We used a machine-learned model to estimate what the named method would give for every value below; these are not calculations or measurements. Some random noise has been added.

Within the ML-predicted hybrid DFT (HSE06) approximation, the E_bind for neutral defects (positive if bound) for the La_Ga–O_i complex in GaSb-I takes the value 1.60 eV.
The interface segregation energy (referenced to the dopant inside the semiconductor, negative if the best interface site attracts it) for an interface between BaGe₆ and Si (110) containing one B atom in an interstitial position (remark: an idealized interface), according to ML-predicted DFT (r2SCAN), is -1.8 eV.
The entry for a substitutional Hf atom neighboring a substitutional Se atom (Hf_{Ge}–Se_{Ge}) in α-germanium records the ML-predicted hybrid DFT (HSE06) pairing energy for neutral pair from neutral constituents (positive = bound) as 2.1 eV.
In this work, the binding energy (positive if they attract) (between neutral defects) for a defect pair of an O interstitial and Zn-site Cd (O_i–Cd_Zn) in wurtzite ZnO (#186) at the ML-predicted hybrid DFT (HSE06) level is about -0.3 eV.
The ML-predicted hybrid DFT (HSE06) prediction for the binding energy (neutral pair from neutral constituents, energy cost of separating the pair) of substitutional In complexed with the Li interstitial (In_Si–Li_i) in diamond cubic elemental silicon (Fd-3m) is about 1.1 eV.
In the ML-predicted r2SCAN+rVV10 description of Pt (001) deposited over 9.0 atoms/nm² of F on monoclinic tungsten trioxide-type WO₃ (010) (remark: this method failed a lab check: a work of adhesion's change between two substrates), the work of separation is 1.1 J/m2.
